crystal, symmetry, system, functional, remark, result
orthorhombic CsNb4Br11, Pmma, "substitutional S impurity at the Br site, at the chemical potential limit most favorable to the defect", ML-r2SCAN+rVV10 with HSE06 band edges, further charges may be stable, energy of defect formation with the Fermi level at the gap centre 0.39 eV
cubic Ti3PbN(310) slab, Pm-3m, -, ML-r²SCAN, -, work function φ 3.59 eV
"In0.75Al0.0625Ga0.1875As/InAlAs (In content 93.75%) heterojunction, pseudomorphic on GaAs(001)", -, -, ML-HSE06 with spin–orbit coupling, this method failed a lab check, conduction band offset of In0.9375Al0.0625As with respect to In0.75Al0.0625Ga0.1875As -0.05 eV
Mo, Im-3m, dilute Au solute, ML-r²SCAN, -, E_sol relative to the pure solute element 1.25 eV
Pt3Mo in contact with amorphous SiO2, -, -, ML-r²SCAN, a learned potential made the glass; this method failed a lab check, EWF 4.88 eV
amorphous Si74Ni17Co9 oxynitride with 6% N, -, -, ML-r²SCAN, a learned potential made the glass, static dielectric constant 5.14
Hf2TiS6, C2/m, -, ML-r2SCAN+rVV10, -, valence-band hole effective mass 0.57 m0
"β-Ga2O3/β-(Al0.75Ga0.25)2O3 heterojunction, pseudomorphic on β-Al1.25Ga0.75O3(001)", -, -, an ML model of a dielectric-dependent hybrid with spin–orbit coupling, this method failed a lab check, conduction band offset of β-Al1.5Ga0.5O3 with respect to β-Ga2O3 1.43 eV
stack with a mixed oxide of tin (75%) and tungsten (25%) between amorphous SiO2 and amorphous HfO2, -, -, ML-r²SCAN, a learned potential made the glass; this method failed a lab check; the HfO2 is largely crystalline, threshold voltage shift ΔV_th -0.129 V
LaNiGe2, P-4m2, -, ML-r²SCAN, -, bulk modulus K 100 GPa
Cu3Au3Bi2Se8, R3m, -, ML-HSE, -, formation energy -0.19 eV atom⁻¹
tetragonal praseodymium cuprate, I4/mmm, -, ML-HSE, -, valence-band hole effective mass 0.56 m0
AuSCN, P4/mbm, As on S's site, ML-r2SCAN with HSE06 band edges, further charges may be stable, (-1/0) level relative to the valence band maximum 1.39 eV
orthorhombic LiTa(BO3)2, Cmc2_1, -, "ML-HSE06, on the structure from r2SCAN+U+rVV10", -, high-frequency relative permittivity 3.25
cubic elemental manganese, I-43m, isolated Ag solute atom, ML-r²SCAN, -, E_sol relative to the pure solute element 0.33 eV
trigonal La2Y2Co4B19, P3m1, -, ML-r²SCAN, -, bulk modulus K 197 GPa
monoclinic HfVSi2(001) slab, P2_1/m, -, ML-RPBE, -, ΔE_ads(CO) at the RPBE level -1.36 eV
LaNbO4, Cmmm, -, ML-r²SCAN, -, "average lattice thermal conductivity κ_L at 300 K without isotope scattering (Boltzmann transport equation, r2SCAN) 4.7 W/(m·K)"
tetragonal TaPoIr2, P-42m, -, ML-r²SCAN, -, ρ(300 K) 41.2 μΩ-cm
wurtz-stannite Ag2CdSiS4, -, "Cd–Ag exchange defect, charge: 0", ML-r²SCAN, -, antisite pair formation energy (nearby sites) 0.27 eV
monoclinic Ca2TeO5, C2/c, -, ML-r²SCAN, without LO-TO splitting, ω_max(Γ) 765 1/cm
tetragonal NbIr3Ga2, P4/mmm, -, ML-r²SCAN, -, bulk modulus K 259 GPa
monolayer WSe2 on ZrSiS, -, -, ML-r2SCAN+rVV10 with HSE06 band edges, this method failed a lab check, Schottky barrier height for electrons 1.35 eV
OTiSb, I4/mmm, -, ML-r²SCAN, -, bulk modulus K 88 GPa
amorphous Si53Se36Te11, -, -, ML-r2SCAN+rVV10, a learned potential made the glass, tensile modulus 33.1 GPa
tetragonal Zn5S3, I4/mcm, -, ML-r²SCAN, -, G 26.2 GPa
Rb6Na3Te6As7, P63/mmc, at 300 K, ML-r2SCAN+rVV10, -, lattice thermal conductivity without isotope scattering 0.40 W/(m·K)
monoclinic cobalt(II) metasilicate, P2_1, -, ML-r2SCAN+U, -, CBM effective mass 28 m0
Ta9Ni3Te6Se2, C2/m, -, ML-PBEsol with spin–orbit coupling, -, ρ(300 K) 160 μΩ-cm
Se solute in hcp Co at 550 K, -, -, ML-r²SCAN, -, GB segregation free energy -0.72 eV
monoclinic ZrNbO4, P2/c, -, "ML-r2SCAN+U, with HSE06's ε∞", -, static k value 23.3
cubic Na2Ge2Se3(100) slab, I2_13, -, ML-r2SCAN+rVV10, -, surface formation energy 0.37 J/m²